Machine-learning estimates, not calculations

Calculations on Te migration by the interstitial mechanism in MoS2 (P63/mmc) (bulk 2H, charge 0) with surrogate HSE06 yield a migration barrier of 0.83 eV. Calculations on the Sc(Zr)-Y(Hf) complex in HfZrO4 (Pc) (an ordered alloy) with ML-HSE06 yield an E_bind (n-type limit, E_F = E_c, energy cost of separating the pair) of -0.14 eV. With ML-estimated HSE06, we obtain for Mo on Ti's site next to P on Sr's site in tetragonal SrTiO3 (I4/mcm) an E_bind ((Mo(Ti)–P(Sr))⁺¹ from Mo(Ti)⁺¹ + P(Sr)⁰, energy cost of separating the pair) of 0.37 eV. With ML-estimated HSE06, we obtain for the Be(Hf)-V(Hf) complex in monoclinic HfO2 (P2_1/c) an E_bind ((Be(Hf)–V(Hf))⁰ from Be(Hf)⁰ + V(Hf)⁰, energy cost of separating the pair) of 1.62 eV. Calculations on the Ni(i)-Ni(i) complex in anatase TiO2 with estimated HSE06 yield an E_bind ((Ni(i)–Ni(i))⁺² from Ni(i)⁺¹ + Ni(i)⁺¹, energy cost of separating the pair) of -0.04 eV. With ML-estimated HSE06, we obtain for the In(La)-Zr(La) complex in A-La2O3 an E_bind (E_F = E_v + E_g/2, energy cost of separating the pair) of 0.28 eV. Calculations on the Ca(Zr)-I(O) complex in monoclinic ZrO2 with surrogate HSE06 yield an E_bind (E_F = E_v + E_g/2, energy cost of separating the pair) of 1.01 eV. Calculations on the S(P)-Sn(Ga) complex in zincblende GaP (F-43m) with estimated HSE06 yield an E_bind ((S(P)–Sn(Ga))⁰ from S(P)⁺¹ + Sn(Ga)⁺¹ + 2 e⁻, energy cost of separating the pair) of 0.32 eV. With ML-HSE06, we obtain for the O(N)-W(B) complex in h-BN (P6_3/mmc) (remark: shallow levels aren't counted) a (−1/−2) level relative to the valence band maximum of 5.17 eV. Calculations on the V(Ga)-Be(i) complex in alpha-GaN with estimated HSE06 yield an E_bind ((V(Ga)–Be(i))⁻¹ from V(Ga)⁻³ + Be(i)⁺², energy cost of separating the pair) of 5.42 eV. With estimated HSE06, we obtain for the B(Si)-C(i) complex in zircon-type HfSiO4 an E_bind ((B(Si)–C(i))⁺³ from B(Si)⁻¹ + C(i)⁺⁴, energy cost of separating the pair) of 3.92 eV. Calculations on the Pt(Si)-Co(i) complex in diamond cubic Si with surrogate HSE06 (remark: shallow levels aren't counted) yield a (0/−1) level's depth below the conduction band minimum of 0.28 eV. With ML-HSE06, we obtain for Li on Al's site next to Ti on Al's site in rhombohedral LaAlO3 (R-3c) an E_bind (n-type limit, E_F = E_c, energy cost of separating the pair) of 0.08 eV. Calculations on Te(i) diffusion in Sc2O3 (Ia-3) (bixbyite, q = -2) with estimated HSE06 yield a migration barrier of 1.73 eV. With ML-predicted HSE06, we obtain for substitutional bromine on the arsenic site next to an arsenic vacancy in GaAs (remark: shallow levels aren't counted) a (+3/+1) level relative to the valence band maximum of 0.19 eV. With ML-HSE06, we obtain for the Zr(Al)-Cu(i) complex in alpha-Al2O3 (remark: shallow levels aren't counted) a (+3/+2) level relative to the valence band maximum of 2.16 eV. Calculations on the Bi(C)-Cl(C) complex in 4H-SiC (P6_3mc) with surrogate HSE06 (remark: shallow levels aren't counted) yield a (+4/+3) level relative to the valence band maximum of 1.32 eV. Calculations on Ti migration by the interstitial mechanism in BAs (F-43m) (zinc-blende, charge +2) with ML-predicted HSE06 yield a migration barrier of 2.78 eV. With estimated HSE06, we obtain for the Fe(Be)-Li(i) complex in α-BeO an E_bind ((Fe(Be)–Li(i))⁺² from Fe(Be)⁺¹ + Li(i)⁺¹, energy cost of separating the pair) of -0.79 eV. With estimated HSE06, we obtain for the F(O)-F(i) complex in β-Ga2O3 an E_bind ((F(O)–F(i))⁺² from F(O)⁺¹ + F(i)⁺¹, energy cost of separating the pair) of -0.02 eV. Calculations on Si(i) diffusion in InGaAs2 (P-4m2) (ordered zinc-blende, q = 0) with ML-HSE06 yield a migration barrier of 0.66 eV. Calculations on diffusion of the W(C)-V(C) complex in C (Fd-3m) (diamond-cubic, q = -2) with surrogate r2SCAN yield a migration barrier of 7.41 eV. With ML-predicted HSE06, we obtain for interstitial C next to interstitial O in bixbyite In2O3 (Ia-3) (remark: shallow levels aren't counted) a (+2/0) level relative to the valence band maximum of 2.41 eV. Calculations on the Sn(In)-Ta(In) complex in ZB InP with ML-HSE06 yield an E_bind ((Sn(In)–Ta(In))⁺¹ from Sn(In)⁺¹ + Ta(In)⁰, energy cost of separating the pair) of 0.05 eV.